intermetallic La3Pt4Ga7 (space group No. 12) | ML-r²SCAN | predicted bandgap energy 0.00 eV
crystalline W3RuC4 gate on amorphous Al2O3 | ML-r²SCAN (remark: a learned potential made the glass) | ideal work of separation with unrelaxed surfaces 1.08 J/m²
intermetallic V2Zn2Ga (space group No. 63) | ML-r²SCAN | predicted bandgap energy 0.00 eV
bilayer PdBiS | ML-r2SCAN+rVV10 (remark: this method failed a lab check) | W_sep 0.512 J/m²
HfSiS–1L MoSSe (Se side down) interface | ML-r2SCAN+rVV10 with HSE06 band edges (remark: this method failed a lab check) | electron Schottky barrier 1.17 eV
L12 ThRh3 (111)/cubic SrS (100) | ML-r2SCAN+rVV10 (remark: this method failed a lab check) | ideal work of separation 1.28 J/m²
Pd3SnP16F48 (space group No. 152) | ML-HSE06 | predicted bandgap energy 1.62 eV
Ge (001)–LaNi3 interface | ML-r2SCAN with HSE06 band edges (remark: this method failed a lab check) | electron Schottky barrier 0.31 eV
CsTcO4 (cesium technetium oxide) (space group No. 62) | ML-r²SCAN | predicted bandgap energy 4.09 eV
Mn3Ni2Nb(SbO4)6 (space group No. 1) | ML-r2SCAN+U | electron band mass 2.9 m0
amorphous Th36Al27Si20Zr17 oxide | ML-r2SCAN+rVV10 (remark: a learned potential made the glass) | formation energy E_f -3.49 eV per atom
Ag2Ni3(HAsO4)(AsO4)2 (space group No. 46) | ML-HSE06 | predicted bandgap energy 2.69 eV
AlGaAs2 (110)–V2C interface | ML-r2SCAN with HSE06 band edges (remark: this method failed a lab check) | electron Schottky barrier 0.70 eV
β-Ga2O3 (100)–VH2 interface | ML-r²SCAN | interfacial energy per unit area (γ_int) 0.94 J/m²
PdV2F12 (palladium vanadium fluoride) (space group No. 148) | ML-HSE06 | predicted bandgap energy 3.21 eV
(H3O)HSO4 (space group P21/c) | ML-HSE06, on the structure from r2SCAN | electronic contribution to the relative permittivity at the HSE06 level 2.21
TbAuSb2 (terbium gold antimonide) (space group No. 129), (110) surface | ML-r²SCAN | surface energy 0.69 J/m²
In0.5Ga0.5As0.5625P0.4375–InP heterointerface grown on GaAs(001) | ML-HSE06 + SOC (remark: this method failed a lab check) | conduction band offset (InP relative to In0.5Ga0.5As0.5625P0.4375) -0.02 eV
BaHI3O9 (space group No. 14), (112) surface, from the bulk band edges | ML-r²SCAN | ionisation energy 6.88 eV
CoF2 (space group P21/c) | ML-r2SCAN+U and HSE06 | low-frequency dielectric constant 5.94
Rh (100)–1L GaTe interface | ML-r2SCAN+rVV10 with HSE06 band edges (remark: this method failed a lab check) | electron Schottky barrier 0.90 eV
Mg4MnS5 (magnesium manganese sulfide) (space group No. 12) | ML-r²SCAN | ΔHf -1.57 eV per atom
BaFe2O(NdO3)2 (space group No. 155) | ML-r2SCAN+U (remark: without LO-TO splitting) | highest Γ-point phonon frequency 731 1/cm
Zr7PNO2 (space group No. 12) | ML-r²SCAN | ΔHf -1.70 eV per atom
TbHoIn2O6 (terbium holmium indium oxide) (space group No. 156) | ML-r²SCAN | electron band mass 0.36 m0
Er2Ir2Pb (space group C2/c), (101) surface | ML-r²SCAN | surface energy 1.14 J/m²
BaZn4S5 (barium zinc sulfide) (space group No. 166) | ML-r2SCAN+rVV10 | bulk modulus B0 66 GPa
crystalline MoTa gate on amorphous Al2O3 | ML-r²SCAN (remark: a learned potential made the glass) | ideal work of separation with unrelaxed surfaces 2.73 J/m²
amorphous Si-Ca-O-N (cation ratio Si:Ca = 64:36, N/(N+O) = 0.45) | ML-r2SCAN+rVV10 (remark: a learned potential made the glass) | dens. 2.87 g/cc
tetragonal PrSF (001)/cubic PbTiO3 (100) | ML-r2SCAN+rVV10 with HSE06 band edges (remark: 4f levels left out) | valence band offset (PrSF relative to PbTiO3) -0.49 eV
Sr3YMn2O8 (space group Pmn21) | ML-r²SCAN | predicted bandgap energy 0.00 eV
Li6CoS4 (lithium cobalt sulfide) (space group No. 186), (10-10) surface | ML-r²SCAN | surface energy 0.45 J/m²